ML estimates for real and hypothetical materials:

We ran ML-DFT (r2SCAN) on Ti2GaCo3Ir2Au [Pmm2] and found that its formation energy is -0.4 eV/atom.